ML-r2SCAN+rVV10 with HSE06 band edges predicts that the 1T-TaSe2/1L Bi2Te3 contact (remark: this method failed a lab check) has an n-type SBH of -0.1 eV.
ML-r2SCAN+rVV10 with HSE06 band edges predicts that monolayer ZrNCl on Zn(0001) (remark: this method failed a lab check) has an n-type SBH of 0.2 eV.
ML-r2SCAN+rVV10 with HSE06 band edges predicts that the Os(10-10)/1L SnS2 contact (remark: this method failed a lab check) has an n-type SBH of 0.8 eV.
ML-r2SCAN+rVV10 with HSE06 band edges predicts that the Ag(100)/1L ZrSe2 contact (remark: this method failed a lab check) has an n-type SBH of 0.2 eV.
ML-r2SCAN+rVV10 with HSE06 band edges gives the V(110)/1L PbI2 contact (remark: this method failed a lab check) an n-type SBH of 1.1 eV.
ML-r2SCAN+rVV10 with HSE06 band edges predicts that monolayer ZrNCl on RhTe2 (remark: this method failed a lab check) has an n-type SBH of 0.5 eV.
ML-r2SCAN+rVV10 with HSE06 band edges predicts that the Zn(10-10)/1L HfSe2 contact (remark: this method failed a lab check) has an n-type SBH of 0.2 eV.
ML-r2SCAN+rVV10 with HSE06 band edges predicts that the NiSi2(110)/1L GaTe contact (remark: this method failed a lab check) has an n-type SBH of 0.9 eV.
ML-r2SCAN+rVV10 with HSE06 band edges predicts that the TaSe2/1L PtSe2 contact (remark: this method failed a lab check) has an n-type SBH of 1.3 eV.
ML-r2SCAN+rVV10 with HSE06 band edges gives monolayer MoSSe (Se side down) on Rh(100) (remark: this method failed a lab check) an n-type SBH of 1.0 eV.
ML-r2SCAN+rVV10 with HSE06 band edges gives the In(101)/1L HfS2 contact (remark: this method failed a lab check) an n-type SBH of 0.2 eV.
ML-r2SCAN+rVV10 with HSE06 band edges gives monolayer MoTe2 on Bi(0001) (remark: this method failed a lab check) an n-type SBH of 0.3 eV.
ML-r2SCAN+rVV10 with HSE06 band edges predicts that the Tl(0001)/1L antimonene contact (remark: this method failed a lab check) has an n-type SBH of 0.6 eV.
ML-r2SCAN+rVV10 with HSE06 band edges predicts that the ZrSiS/1L PdSe2 contact (remark: this method failed a lab check) has an n-type SBH of 1.1 eV.
ML-r2SCAN+rVV10 with HSE06 band edges gives the As(0001)/1L MoSSe (S side down) contact (remark: this method failed a lab check) an n-type SBH of 0.2 eV.
ML-r2SCAN+rVV10 with HSE06 band edges gives the Cd(10-10)/1L ZrNCl contact (remark: this method failed a lab check) an n-type SBH of 0.2 eV.
ML-r2SCAN+rVV10 with HSE06 band edges gives the Pt3Sn(111)/1L MoTe2 contact (remark: this method failed a lab check) an n-type SBH of 0.7 eV.
ML-r2SCAN+rVV10 with HSE06 band edges gives the MoSi2(110)/1L WS2 contact (remark: this method failed a lab check) an n-type SBH of 0.5 eV.
ML-r2SCAN+rVV10 with HSE06 band edges predicts that the ZrC(100)/1L MoSSe (S side down) contact (remark: this method failed a lab check) has an n-type SBH of 0.1 eV.
ML-r2SCAN+rVV10 with HSE06 band edges gives the TiSe2/1L BiOCl contact (remark: this method failed a lab check) an n-type SBH of 0.8 eV.
ML-r2SCAN+rVV10 with HSE06 band edges gives the VN(100)/1L α-In2Se3 (octahedral In down) contact (remark: this method failed a lab check) an n-type SBH of -0.5 eV.
ML-r2SCAN+rVV10 with HSE06 band edges gives the NiAl(110)/1L GeS contact (remark: this method failed a lab check) an n-type SBH of 1.1 eV.
ML-r2SCAN+rVV10 with HSE06 band edges predicts that the VSe2/1L Bi2Te3 contact (remark: this method failed a lab check) has an n-type SBH of 0.0 eV.
ML-r2SCAN+rVV10 with HSE06 band edges gives the AuIn2(111)/1L WSSe (S side down) contact (remark: this method failed a lab check) an n-type SBH of 0.4 eV.
ML-r2SCAN+rVV10 with HSE06 band edges gives the TaC(100)/1L HfS2 contact (remark: this method failed a lab check) an n-type SBH of 0.3 eV.
ML-r2SCAN+rVV10 with HSE06 band edges predicts that the VS2/1L phosphorene contact (remark: this method failed a lab check) has an n-type SBH of 1.3 eV.
ML-r2SCAN+rVV10 with HSE06 band edges predicts that the NbN(100)/1L Bi2Se3 contact (remark: this method failed a lab check) has an n-type SBH of -0.9 eV.
ML-r2SCAN+rVV10 with HSE06 band edges predicts that the TiTe2/1L PtTe2 contact (remark: this method failed a lab check) has an n-type SBH of 0.8 eV.
ML-r2SCAN+rVV10 with HSE06 band edges gives monolayer MoTe2 on NbN(100) (remark: this method failed a lab check) an n-type SBH of 0.3 eV.
ML-r2SCAN+rVV10 with HSE06 band edges gives the NiSi2(110)/1L ZrNCl contact (remark: this method failed a lab check) an n-type SBH of 0.3 eV.
ML-r2SCAN+rVV10 with HSE06 band edges predicts that the TiN(100)/1L ZrS3 contact (remark: this method failed a lab check) has an n-type SBH of 0.2 eV.
ML-r2SCAN+rVV10 with HSE06 band edges gives the As(0001)/1L Sb2Te3 contact (remark: this method failed a lab check) an n-type SBH of -0.1 eV.